Estimates for ideal, clean interfaces

Within ML-estimated r2SCAN+rVV10, cubic Rb$_2$TeCl$_6$(111) with a β-Co(111) overlayer (remark: this method failed a lab check: work of separation) is found to have a work of separation of 0.76 J/m².

body-centered cubic V(100) with an orthorhombic HfSi$_2$(010) overlayer was studied in ML-estimated r2SCAN+rVV10, where its work of separation equals 4.74 J/m².

Within ML-estimated r2SCAN+rVV10, tetragonal Ta$_3$B$_2$(110) with an orthorhombic Hf$_3$AlN(010) overlayer is found to have a work of separation of 5.76 J/m².

Within ML-estimated r2SCAN+rVV10, tetragonal Nb$_3$Si$_2$(110) with a cubic Fe(110) overlayer is found to have a work of separation of 4.44 J/m².

tetragonal Si$_3$Ge(112) [diamond structure (110)] with an orthorhombic LaRhO$_3$(001) overlayer was studied in ML-estimated r2SCAN+rVV10, where its work of separation equals 3.37 J/m².

Within ML-estimated r2SCAN+rVV10, orthorhombic AlGaN$_2$(010) [wurtzite (10-10)] with a zircon GdVO$_4$(110) overlayer is found to have a work of separation of 1.02 J/m².

Within ML-estimated r2SCAN+rVV10, cubic LiCl(100) with a cubic ZrB$_{12}$(100) overlayer (remark: this method failed a lab check: work of separation) is found to have a work of separation of 0.48 J/m².

Within ML-estimated r2SCAN+rVV10, AgMg(110) in contact with TiO$_2$(101) (rutile type) (remark: this method failed a lab check: a work of adhesion's change between two substrates) is found to have a work of separation of 1.48 J/m².

face-centered cubic Pt(111) with a tetragonal CoGa$_3$(100) overlayer was studied in ML-estimated r2SCAN+rVV10, where its work of separation equals 3.77 J/m².

Within ML-estimated r2SCAN+rVV10, cubic BaSnO$_3$(110) with a monoclinic HfTe$_3$(001) overlayer (remark: this method failed a lab check: work of separation) is found to have a work of separation of 0.68 J/m².

Within ML-estimated r2SCAN+rVV10, cubic ZnS(110) with a cubic Sc$_3$InN(100) overlayer (remark: this method failed a lab check: work of separation) is found to have a work of separation of 1.53 J/m².

Within ML-estimated r2SCAN+rVV10, cubic ZrN(100) with an α-Co$_2$Si(101) overlayer is found to have a work of separation of 3.48 J/m².